Estimates, from a fitted model

Columns: ML-estimated thermal conductivity [W/(cm K)]; ML-estimated formation enthalpy [eV/atom]
NdBaSeO, 0.123 -2.7
ZrDyP, 0.133 -1.2
Li3Cd8Ge, 0.417 -0.18
ordered HfSe1.5Te0.5, 0.0296 -1.4
DyGe4O8, 0.0361 -2.3
Mg0.92Ca0.08SiN2Yb0.02O0.03, 0.126 -1.4
CsSmTi2O6, 0.0163 -3.3
P6Pb4Se13 (P1), 0.0089 -0.26
Sn0.96N0.04O2 (P42/mnm), 0.63 -1.9
Zr5Pt3N0.075C0.225, 0.0263 -1.0
BeAl1.9Cr0.1O4, 0.185 -3.4
Ga2V15As19, 0.0358 -0.50
VAlO4, 0.0445 -2.8
LiBSe2, 0.065 -0.70
Mg3Zn6Si6As14, 0.0490 -0.33
Dy3Al5O12 (Ia-3d), 0.092 -3.7
LaHP4O12, 0.0258 -2.6
Ba0.63Eu0.37Ag4As2, 0.0467 -0.38
Li0.83Ag0.17InSe2, 0.0219 -0.9
Cs9BiTe6, 0.00427 -1.1
Cu0.68Ag0.09K0.21InTe2, 0.0114 -0.41
Mg2Ge0.93Si0.07, 0.0456 -0.35
MgSnP0.43As1.57, 0.0336 -0.39
Sr5Si8O21, 0.0263 -3.3
ZrBr5, 0.0084 -1.4
Y2TiCl2O4, 0.0310 -3.4
CuBiSeCl2, 0.0082 -0.69
PtSe2O12H8, 0.0188 -0.9
VGeS3, 0.0344 -0.78
La2NBr3, 0.0136 -2.2
CaY2O4, 0.0291 -3.7
BaCaF4, 0.0333 -4.2